The following values are all machine-learning estimates of the named functional's results, rather than calculations or measurements. Some random noise has been added.

The value we adopt for the ML-estimated r2SCAN interface segregation energy (lowest-energy interface site minus semiconductor bulk site) of the W_i defect in the interfacial region of amorphous HfSiO4/Si(001) (remark: an idealized interface; a learned potential made the glass) is about 0.09 eV.
The ML-estimated r2SCAN value of the dopant segregation energy for substitutional B located at the Si(110)/VSi2 boundary (remark: an idealized interface) is about -1.0 eV.
The short answer is that the ML-estimated r2SCAN+rVV10 work of separation (relaxed separated slabs minus the joined interface, per unit area, with the impurity on its preferred side) for Cu(001)/TaN(001) (rock salt structure) with C at 10.4 atoms per nm² between film and substrate (remark: this method has passed no lab check, and failed one on pairs that react) is 3.0 J/m².
Using ML-estimated r2SCAN+rVV10, we find that the work of separation (relaxed separated slabs minus the joined interface, per unit area, with the impurity on its preferred side) for the W(110)/Mn5Si3-type Ti5Si3(10-10) interface after the addition of Si at a coverage of 0.50 ML (remark: this method has passed no lab check, and failed one on pairs that react) is about 3.1 J/m2.
The ML-estimated HSE06 number for the binding energy (separated minus paired, all defects neutral) of substitutional Cu on the Mo site in the first coordination shell of an added Ta atom on top of the layer in monolayer MoSe2 is 4.5 eV.
The ML-estimated r2SCAN prediction for the segregation energy (dopant energy at the best interface site minus that inside the semiconductor) of one O atom in an interstitial position at the Ge(110) face beneath a layer of Pt (fcc) (remark: an idealized interface) is -1.0 eV.
Note that the ML-estimated r2SCAN relaxed separation work (lower of the values for leaving the impurity on the film or on the substrate) for the Ni(001)/SrF2(111) (fluorite structure) boundary decorated with S at an areal density of 12.5 nm^-2 (remark: not checked against measurements) is about 0.0 J/m².
For the segregation energy (minimum dopant energy over interface sites minus its energy within the semiconductor) for an extra Zr atom between lattice sites at the buried interface of WSi2 (MoSi2 type)-covered Ge(001) (remark: an idealized interface), the ML-estimated r2SCAN value is -3.4 eV.
Result for the Te2V complex in silicon with an extra Cr atom between lattice sites attached (remark: all defects neutral), ML-estimated HSE06 level, interstitial-to-cluster binding energy: 1.39 eV.
In ML-estimated HSE06, the pair binding strength (energy by which the neutral pair lies below its separate neutral constituents) associated with Co substituting for Ge and the Ca-on-Ge substitution on neighbouring sites in Ge (Fd-3m) is 1.4 eV.
For the pairing energy (isolated neutral defects minus neutral pair, positive if bound) for an extra Pt atom between lattice sites next to C occupying one Al site in α-Al2O3, the ML-estimated HSE06 value is 4.3 eV.
Result for SnO (P4/nmm) with Hf substituting for Sn sitting right next to a single Pd interstitial, ML-estimated HSE06 level, pair dissociation energy (energy needed to split the neutral pair into isolated neutral defects): 0.78 eV.
